Machine-learning estimates, not calculations

Q: What does ML-HSE06 give for a B atom occupying a Ge site paired with C at a Ge site in zinc-blende SiGe (an ordered alloy)?
A: The neutral complex dissociation energy is -0.27 eV.

Q: What does ML-predicted hybrid DFT (HSE06) give for S on Ge's site next to vanadium (V, which isn't a vacancy) on Ge's site in diamond-cubic Ge (Fd-3m)?
A: The binding energy of the complex for Fermi energy at mid-gap (isolated defects minus complex) is 1.35 eV.

Q: What does ML-predicted HSE06 give for one Cl atom in place of a host C atom adjacent to one N atom in place of a host Si atom in 4H-SiC?
A: The Fermi-level-dependent binding energy at the conduction band's bottom is 2.74 eV.

Task: estimate the ML-HSE06 result for a N_i interstitial beside a V_Si vacancy in silicon.
Answer: binding energy (positive if they attract) (v_Si(-1) + N_i(0) → v_Si–N_i(-1)) 2.76 eV

Q: What does ML-estimated HSE06 give for the Sr_Hf-Ni_i complex in HfO2 (Pca21)?
A: The reaction energy gain for Sr_Hf(-2) + Ni_i(-2) → Sr_Hf–Ni_i(-4) is -0.02 eV.

Task: estimate the ML-estimated HSE06 result for interstitial Ga beside La substituting for Ga in wurtzite GaN.
Answer: binding energy associated with La_Ga(0) + Ga_i(+1) + 2 e⁻ → La_Ga–Ga_i(-1) 0.52 eV

Task: estimate the estimated HSE06 result for the F_N-Zn_B complex in h-BN (P63/mmc).
Answer: binding energy (positive if they attract) (F_N(+2) + Zn_B(-1) → F_N–Zn_B(+1)) 4.25 eV

Q: What does estimated HSE06 give for the nearest-neighbour pair of a single Ti atom replacing Zr and Na occupying one Zr site in monoclinic ZrO2?
A: The complex binding energy for total charge +1 is 0.4 eV.

Q: What does estimated HSE06 give for the nearest-neighbour configuration of the Cl interstitial and Sn at a site normally held by C in diamond (C)?
A: The binding energy (positive if they attract) (Sn_C(0) + Cl_i(-1) → Sn_C–Cl_i(-1)) is 0.91 eV.

Task: estimate the estimated HSE06 result for Be on Zr's site next to a vacancy of Zr in Hf0.5Zr0.5O2 in hafnia's polar orthorhombic form, with Hf and Zr in alternate (001) planes.
Answer: binding energy (positive if they attract) (Be_Zr(-2) + v_Zr(-4) → Be_Zr–v_Zr(-6)) -0.5 eV

Task: estimate the ML-predicted HSE06 result for the nearest-neighbour pair of an extra Cl atom between lattice sites and the Zn-on-Al substitution in alpha-Al2O3 (R-3c).
Answer: binding energy (attraction positive) for Zn_Al(+1) + Cl_i(+2) → Zn_Al–Cl_i(+3) 0.18 eV

Q: What does ML-HSE06 give for tantalum in place of one tin atom next to a tantalum atom occupying a tin site in rutile SnO2 (P42/mnm)?
A: The pair binding energy at total charge +2 is -0.21 eV.

Task: estimate the estimated HSE06 result for a nearest-neighbor pair of a Li interstitial and P on the O site in hexagonal GeO2.
Answer: charge-neutral pair binding energy 3.21 eV

Task: estimate the ML-predicted HSE06 result for the Te_O-Cu_i pair in cubic Y2O3 (Ia-3).
Answer: complex binding energy with E_F at mid-gap 0.6 eV

Q: What does ML-predicted HSE06 give for the 1NN complex of one O atom in an interstitial position with Ge substituting for In in crystalline InGaZnO4, with Ga and Zn ordered in rows?
A: The binding energy (Fermi level at mid-gap) is 0.18 eV.

Task: estimate the ML-predicted HSE06 result for one Sn atom in place of a host Ga atom next to one As atom in place of a host Ga atom in CuAu-I ordered InGaAs2 (P-4m2) (an ordered alloy).
Answer: complex binding energy for total charge +2 -0.24 eV

Q: What does estimated HSE06 give for In substituting for Cd beside Br at a Te site in zinc-blende CdTe (F-43m)?
A: The binding energy for all-neutral constituents is 0.06 eV.

Q: What does ML-predicted HSE06 give for Y substituting for Ca as a nearest neighbour of the H_i defect in fluorite CaF2?
A: The binding energy of the pair in charge state +2 is -0.4 eV.

Q: What does ML-predicted HSE06 give for substitutional tungsten on the gallium sublattice paired with yttrium substituting for gallium in β-Ga2O3 (C2/m)?
A: The binding energy of the +2 complex is 0.03 eV.

Task: estimate the estimated HSE06 result for substitutional niobium on the silicon sublattice paired with a Na_i interstitial in β-Si3N4 (P63/m).
Answer: binding energy with the Fermi level at the valence band's top -0.34 eV

Task: estimate the estimated HSE06 result for a complex of Ge at a Si site and Zn in place of one Si atom in α-quartz SiO2.
Answer: E_B (neutral) 0.26 eV

Q: What does ML-HSE06 give for the Be_Al-N_i pair in wurtzite AlN (P63mc)?
A: The binding energy (positive if they attract) (Be_Al(-1) + N_i(-1) → Be_Al–N_i(-2)) is 0.04 eV.

Task: estimate the surrogate HSE06 result for the Lu_In-Zn_In complex in bixbyite In2O3.
Answer: binding energy of the neutral pair 0.15 eV

Task: estimate the ML-HSE06 result for Ga on As's site next to I on As's site in ZB GaAs.
Answer: binding energy for Ga_As(-1) + I_As(+2) → Ga_As–I_As(+1) 0.63 eV